Estimated by a model fitted to DFT

Within estimated r2SCAN+rVV10, Mo₅Si₃(100) (I4/mcm)/GeTe(100) (Fm3̄m) (remark: this method failed a lab check: work of separation) is found to have an ideal work of separation (W_sep) of 2.71 J m-2.
Within estimated r2SCAN+rVV10, ThGe(100) (Fm3̄m)/Y₂Si₂O₇(110) (C2/m) (remark: this method failed a lab check: work of separation) is found to have an ideal work of separation (W_sep) of 0.93 J m-2.
Within estimated r2SCAN+rVV10, SrMg₂Bi₂(101̄1) (P3̄m1)/Zr₃GeO₈(101) (I4̄2m) is found to have an ideal work of separation (W_sep) of 1.48 J m-2.
Within estimated r2SCAN+rVV10, BaSnO₃(100) (Pm3̄m)/LaOF(001) (P4/nmm) is found to have an ideal work of separation (W_sep) of 1.98 J m-2.
CoSn₂(110) (I4/mcm)/Pd₃Sn(100) (Pm3̄m) was studied in estimated r2SCAN+rVV10, where its ideal work of separation (W_sep) equals 2.98 J m-2.
Within estimated r2SCAN+rVV10, P6/mmm NdGa2(0001) on I-42m Zr3GeO8(001) (remark: this method failed a lab check: work of separation) is found to have an ideal work of separation (W_sep) of 2.76 J m-2.
Mo(111) (Im3̄m)/Ag₅SbS₄(010) (Cmc2₁) was studied in estimated r2SCAN+rVV10 (remark: this method failed a lab check: work of separation), where its ideal work of separation (W_sep) equals 3.19 J m-2.
Fe(110)/Ta-terminated Ta₂N(101̄1) was studied in estimated r2SCAN+rVV10 (remark: this method has passed no lab check, and failed one on pairs that react), where its separation work equals 4.91 J m-2.
Na(110)/NiSi₂(110) was studied in estimated r2SCAN+rVV10 (remark: this method has passed no lab check, and failed one on pairs that react), where its separation work equals 1.37 J m-2.
Cmcm TiSi2(010) on Pm-3m LaPd3(110) was studied in estimated r2SCAN+rVV10, where its ideal work of separation (W_sep) equals 3.4 J m-2.
CsO(011) (Immm)/La₂O₂Se(011̄1) (P3̄m1) was studied in estimated r2SCAN+rVV10, where its ideal work of separation (W_sep) equals 0.28 J m-2.
Within estimated r2SCAN+rVV10, Be(101̄1) (P6₃/mmc)/V₃Sb(110) (Pm3̄n) is found to have an ideal work of separation (W_sep) of 4.58 J m-2.
Within estimated r2SCAN+rVV10, P21/c Ca3WO6(10-1) on F-43m BeTe(110) is found to have an ideal work of separation (W_sep) of 1.59 J m-2.
Within estimated r2SCAN+rVV10, Cu₂ZnGeS₄(110) (I4̄2m)/LiC(011) (Immm) is found to have an ideal work of separation (W_sep) of 0.85 J m-2.
Li(110)/TaN-terminated tungsten carbide-structured TaN(101̄1) was studied in estimated r2SCAN+rVV10 (remark: this method has passed no lab check, and failed one on pairs that react), where its separation work equals 2.34 J m-2.
Within estimated r2SCAN+rVV10, Cu₃Au(111) (Pm3̄m)/ZnS(110) (F4̄3m) (remark: this method failed a lab check: work of separation) is found to have an ideal work of separation (W_sep) of 1.09 J m-2.
Cu₁₅Si₄(100) (I4̄3d)/TaP(001) (I4₁md) was studied in estimated r2SCAN+rVV10, where its ideal work of separation (W_sep) equals 4.24 J m-2.
MoSi₂(101) (I4/mmm)/Ti₃AlN(100) (Pm3̄m) was studied in estimated r2SCAN+rVV10, where its ideal work of separation (W_sep) equals 3.25 J m-2.
HfGe₂(001) (Cmcm)/LiTl(100) (Pm3̄m) was studied in estimated r2SCAN+rVV10, where its ideal work of separation (W_sep) equals 1.51 J m-2.
NbGe₂(101̄0) (P6₂22)/Ta₂Si(101) (I4/mcm) was studied in estimated r2SCAN+rVV10, where its ideal work of separation (W_sep) equals 3.61 J m-2.
Within estimated r2SCAN+rVV10, PaIr₃(111) (Pm3̄m)/Na(111) (Im3̄m) is found to have an ideal work of separation (W_sep) of 1.86 J m-2.
Within estimated r2SCAN+rVV10, P63/mcm Ti5Si3(0001) on Pmn21 Cu2MgSiS4(010) (remark: this method failed a lab check: work of separation) is found to have an ideal work of separation (W_sep) of 1.9 J m-2.
Within estimated r2SCAN+rVV10, Pm-3m ZrRh3(111) on Pbcn MgNb2O6(100) (remark: this method failed a lab check: work of separation) is found to have an ideal work of separation (W_sep) of 1.68 J m-2.
NbC(100) (Fm3̄m)/BaMg₂As₂(0001) (P3̄m1) was studied in estimated r2SCAN+rVV10 (remark: this method failed a lab check: work of separation), where its ideal work of separation (W_sep) equals 0.92 J m-2.